Machine-learning estimates for possibly hypothetical materials

With ML-r2SCAN+rVV10 and r2SCAN, we obtain for monoclinic Bi4S5Se (No. 12) a hole-polaron binding energy Eb of 27.4 meV.

With ML-r2SCAN+SOC, we obtain for tetragonal Ag3K2Na3P3Rb (No. 115) a SOC-induced valence-band spin splitting of 0.03 meV.

With ML-HSE, we obtain for rhombohedral Cs3I30In2Rb10Tl6Y3 (No. 146) an estimated Eg (with SOC) of 2.97 eV.

With ML-r²SCAN, we obtain for trigonal AlCr3Ga9Pt4Sc12 (No. 143) an ε″ (interband, 1.25 eV) of 30.4.

With ML-r²SCAN, we obtain for ScTiNi4 (F-43m) an ε″ (interband, 5 eV) of 7.26.

Calculations on tetragonal AgNi4Sc5 (No. 123) with ML-r²SCAN yield a hydrostatic bulk modulus of 109 GPa.

Calculations on ScZrGe4Al2 (I41/amd) with ML-r²SCAN yield a stiffness matrix element C66 of 85.3 GPa.

With ML-r²SCAN, we obtain for tetragonal Pr5Sc4Zn10 (No. 127) a ρ of 6.09 g/cm3.

With ML-r2SCAN+SOC, we obtain for KNa2PuCl6 (R3) an energy separation of the spin-split conduction bands of 6.5 meV.

With ML-r²SCAN, we obtain for tetragonal Ca2Sn9Sr (No. 123) an ε″ (interband, 0.5 eV) of 163.

With ML-r2SCAN+rVV10 shifted to the HSE06 gap, we obtain for C8H23AgCl2O5 (P-1) a birefringence value (Δn) at λ = 589 nm of 0.026.

With ML-r²SCAN, we obtain for tetragonal InMg2Y (No. 123) an ε″ (interband, 5 eV) of 6.32.

Calculations on orthorhombic BaMg2O3 (No. 36) with ML-r2SCAN+SOC yield an energy separation of the spin-split conduction bands of 0.0 meV.

Calculations on Pt3Ga7 (Im-3m) with ML-r²SCAN yield an electronic DOS g(EF) of 0.197 per eV per atom.

Calculations on trigonal MnTe8Ti4 (No. 164) with ML-r2SCAN+rVV10 yield a volume of 26.3 Å³/atom.

Calculations on CuZn3Se6 (R3) with ML-r²SCAN yield an ωp,max of 2.54 eV.